Properties predicted by machine learning for possibly hypothetical materials:

[an ML model of a learned potential] amorphous Al43As33Ta24 oxynitride with 14% N: mass per unit volume = 4.67 g/cm³
[an ML model of a learned potential] a-Si0.47Al0.31Ta0.22Ox: mass per unit volume = 3.48 g/cm³